Rough figures, taken from calculations and perturbed at random

Formula & Symmetry & System & Method & Remark & Result \\
\hline
C & Fd-3m & B on C's site next to interstitial C & approximate HSE06 & - & binding energy (positive if they attract) (B_C(-1) + C_i(+1) + h⁺ → B_C–C_i(+1)) 2.86 eV \\
monoclinic HfO2 & P21/c & Ca on Hf's site next to Lu on Hf's site & approximate HSE06 & the host may rearrange around Ca_Hf–Lu_Hf(-1); the host may rearrange around Ca_Hf(0) & binding energy (positive if they attract) (Ca_Hf(0) + Lu_Hf(-1) → Ca_Hf–Lu_Hf(-1)) 0.36 eV \\
beta-gallium sesquioxide & - & nitrogen–lithium defect pair (N$_{\mathrm{O}}$–Li$_{\mathrm{Ga}}$) & approximate HSE06 & - & binding energy (positive if they attract) (Fermi level at mid-gap) 0.94 eV \\
monoclinic ZrO2 & P21/c & C on O's site next to Sr on Zr's site & approximate HSE06 & C_O–Sr_Zr(+4) is lower with its parts further apart; the host may rearrange around C_O–Sr_Zr(+4); C_O–Sr_Zr(+4) may not be converged & binding energy (positive if they attract) (Fermi level at mid-gap) 2.64 eV \\
diamond-cubic germanium & Fd-3m, No. 227 & oxygen–tin defect pair (O$_{\mathrm{i}}$–Sn$_{\mathrm{Ge}}$) & approximate HSE06 & - & binding energy (positive if they attract) (between neutral defects) 0.19 eV \\
h-boron nitride & P6$_3$/mmc, No. 194 & magnesium–beryllium defect pair (Mg$_{\mathrm{B}}$–Be$_{\mathrm{B}}$) & approximate HSE06 & Be_B–Mg_B(-1) has rearranged away from the named sites & binding energy (positive if they attract) (Be_B(-1) + Mg_B(0) → Be_B–Mg_B(-1)) 0.71 eV \\
2H-aluminium nitride & - & zirconium–hafnium defect pair (Zr$_{\mathrm{Al}}$–Hf$_{\mathrm{Al}}$) & approximate HSE06 & - & binding energy (positive if they attract) (Hf_Al(0) + Zr_Al(0) → Hf_Al–Zr_Al(0)) 1.46 eV \\
2H-moly disulfide & - & vacancy–chlorine defect pair (V$_{\mathrm{Mo}}$–Cl$_{\mathrm{S}}$) & approximate HSE06 & - & binding energy (positive if they attract) (Fermi level at mid-gap) 2.4 eV \\
wurtzite gallium mononitride & - & sulfur–magnesium defect pair (S$_{\mathrm{N}}$–Mg$_{\mathrm{Ga}}$) & approximate HSE06 & - & binding energy (positive if they attract) (between neutral defects) 3.06 eV \\